Neural-network predictions (not simulated directly)

ML-r2SCAN, from the Fermi surface predicts that Ba4La2Cu10Ni3Ag10 in Cmm2 has a mean plasma frequency of 2.99 eV.

ML-DFT-r2SCAN predicts that Mg28Co3Cu4Pt21 in No. 34 has an intraband plasma frequency of 3.74 eV.

ML-DFT-r2SCAN predicts that La3ZrTiPC6 in No. 12 has an intraband plasma frequency of 2.74 eV.

ML-DFT-r2SCAN predicts that Ti6NiS2 in No. 189 has an intraband plasma frequency of 2.80 eV.

ML-DFT-r2SCAN gives Ca2NiCoP2 in No. 26 an intraband plasma frequency of 1.68 eV.

ML-DFT-r2SCAN gives SrLa4Al5 in No. 123 an intraband plasma frequency of 3.13 eV.

ML-r2SCAN, from the Fermi surface gives ordered Hf0.75Ti0.25C in No. 221 a mean plasma frequency of 3.28 eV.

ML-DFT-r2SCAN predicts that Y2CuGe2 in No. 220 has an intraband plasma frequency of 2.47 eV.

ML-DFT-r2SCAN predicts that Ca2Au3In5 in No. 36 has an intraband plasma frequency of 3.97 eV.

ML-DFT-r2SCAN gives Ta4SnC2S in No. 187 an intraband plasma frequency of 5.27 eV.

ML-DFT-r2SCAN gives V4GaSnC2 in No. 187 an intraband plasma frequency of 3.57 eV.

ML-DFT-r2SCAN predicts that Cu2ZnAlS4 in No. 121 has an intraband plasma frequency of 2.30 eV.

ML-DFT-r2SCAN gives Fe2AgMo9N60 in No. 162 an intraband plasma frequency of 0.45 eV.

ML-DFT-r2SCAN gives K4Hf2Fe4As in No. 1 an intraband plasma frequency of 1.44 eV.

ML-DFT-r2SCAN gives Er4Ti2InHg2S6 in No. 123 an intraband plasma frequency of 2.96 eV.

ML-DFT-r2SCAN gives Ca2LaNi3Pt6 in No. 166 an intraband plasma frequency of 3.21 eV.